Estimates, from a fitted model

For each compound: ML-estimated polycrystalline bulk modulus [gigapascals]; ML-estimated modulus of rigidity [GPa]; ML-estimated average atomic volume [Å^3]; ML-estimated highest optical phonon frequency [wavenumbers]; ML-estimated thermal conductivity [W/(m K)]
RbDyH4: 25.6 16.4 16.3 1400 2.62
HgH2SO5 (C2/c): 43.9 14.7 11.2 2800 1.30
Nd3As3O14 (C2): 128 54 13.1 880 3.88
CuSc(SiO3)2: 125 61 11.2 1100 3.59
Cd1.6Ca0.4SiO4: 123 44.6 12.5 940 2.20
RuCoO3: 214 69 10.1 640 8.2
Zn0.91Hg0.09Te: 48.8 22.4 28 190 2.98
Ge2PdS4: 29.5 17.3 21 410 3.36
Zn0.99Mg0.01TeO3: 47.7 24.4 14.5 740 1.49
Zn0.77Be0.23Te: 54 26.9 27 440 6.4
CaNi3B (P4mm): 125 59 12.8 530 30.3
Cu1.92Pb0.08O: 104 11.5 13.2 610 3.02
Rb5ScAl2Mo2O13: 51 26.8 16.6 960 1.40
MgTi2S6: 45.8 26.1 19.6 410 2.94
TiSi0.0728C0.8372: 215 171 11.0 710 29.2
Rb5SeBr9: 12.4 5.9 36 210 0.400
SmAsRh: 120 44.9 19.6 230 5.4
SbRu3S4F6: 51 27.5 15.7 590 2.20
In0.6Bi1.4O3 (C2/m): 83 38.8 15.5 630 1.53
SrCo0.25Ni1.75As2: 64 32.3 18.4 250 13.7
NiBi2Pt6: 188 46.2 16.6 200 9.8
Nd6Bi4Te15: 45.1 24.3 33 140 1.00
ZrMoRu: 204 75 16.9 290 30.0
Li0.08Co0.92N: 194 65 9.6 720 21.8